Surrogate-model predictions

Crystal; Method; Remark; Work of separation [J/m²]
cubic BaNbO3(111)/monoclinic BiO2(100); estimated r2SCAN+rVV10; this method failed a lab check: work of separation; 5.63
cubic Ni(110)/tetragonal AgLaOS(001); estimated r2SCAN+rVV10; this method failed a lab check: work of separation; 2.33
hexagonal Zr5Ge3(10-10)/cubic NbRh3(110); estimated r2SCAN+rVV10; -; 4.82
monoclinic TiO(001)/tetragonal ScVO4(110); estimated r2SCAN+rVV10; this method failed a lab check: work of separation; 2.62